ML-r²SCAN+rVV10 predicts that LiRbO (Pmmn) has a me* of 0.43 m_0.
ML-HSE06 with spin–orbit coupling gives In0.875Ga0.125As/In0.25Al0.75As on In0.875Al0.125P(001) (remark: this method failed a lab check) an electron barrier from the first layer into the second layer of 0.98 eV.
ML-r2SCAN meta-GGA gives CePuO2Te (I4mm) a G-modulus of 38.6 GPa.
ML-r2SCAN meta-GGA gives Gd3Pt2Tl3 (P-62m) a formation energy from the elements of -0.84 eV atom⁻¹.
ML-r²SCAN+rVV10 gives the (10-14) surface of Sc3Fe2Pt10 (R-3m) an E_surf of 2.13 J m-2.
ML-r²SCAN with hybrid band edges gives a 4H-SiC channel with an amorphous La0.6Tl0.4O1.5 dielectric (remark: a learned potential made the glass; this method failed a lab check) a conduction band offset (CBO, the insulator relative to the semiconductor) of -0.60 eV.
ML-r2SCAN meta-GGA predicts that the Gd5Si3/4H-SiC(000-1) contact has an interfacial energy per unit area (γ_int) of 1.58 J m-2.
ML-r²SCAN+rVV10 gives Li0.89W0.11Ox glass (remark: a learned potential made the glass) a ΔEf of -2.28 eV atom⁻¹.
ML-r²SCAN+rVV10 predicts that TaZr3Ge2Te3 (Pmm2) has a G-modulus of 48.3 GPa.
ML-HSE06 hybrid DFT predicts that Pr_Cd in LiCdCl3 (Pnma) (remark: further charges may be stable; 4f levels left out) has an E(+1/0) - E_VBM of 4.42 eV.
ML-r²SCAN+rVV10 predicts that Ca3InP3 (Pnma) has a me* of 0.42 m_0.
ML-HSE06 with spin–orbit coupling gives the In0.25Ga0.75As0.4375P0.5625–SiGe (Ge fraction 0.6875) heterointerface, coherently strained to (001)-oriented InP (remark: this method failed a lab check) an electron barrier from the first layer into the second layer of -0.19 eV.